Predictions of a model fitted to DFT for materials that may not exist (not simulated directly).

Hf6AlBi2 (P-62m), (0001) surface
functional: ML-r2SCAN
work function: 3.60 eV

NaSbO3–Ba0.5Sr0.5Zr0.25Hf0.75O3 heterointerface (substrate: BaTiO3(001))
functional: an ML model of a dielectric-dependent hybrid + SOC
remark: this method failed a lab check
hole barrier from the first layer into the second: -0.21 eV